Estimates, from a fitted model

# ML-estimated band gap [eV]; ML-estimated bulk modulus [GPa]; ML-estimated formation enthalpy [eV per atom]
In2FeO4: 2.0 160 -1.8
aluminum indium arsenide (Al$_{0.9}$In$_{0.1}$As) (F$\bar{4}$3m): 2.2 73 -0.55
potassium lithium titanium oxide (K$_{0.2}$Li$_{1.8}$Ti$_{6}$O$_{13}$): 3.5 130 -3.2
Bi1.8Eu7.2S6O7.5: 1.4 100 -2.6
Cs$_{2}$Pt$_{0.7}$Sn$_{0.3}$I$_{6}$O$_{18}$: 2.5 26 -0.67
Na0.4K1.6Zn2S3: 3.5 36 -1.2
LaSbS$_{1.6}$Br$_{2}$O$_{0.4}$: 2.4 30 -1.6
AsF$_{8}$I$_{3}$TeTl$_{2}$: 2.4 16 -1.6